Hg2MnS3Cl2 [Pnma] | ML-HSE06 | estimated E_gap: 1.91 eV